formula; functional; remark; work of separation [J/m²]
Bi(0001) on Al-ended LiAlO2(101) (γ-LiAlO2 structure); ML-r2SCAN+rVV10; this method failed a lab check; 0.38
Ir (111)/corundum-structured In2O3 (01−12); ML-r2SCAN+rVV10; this method failed a lab check; 2.00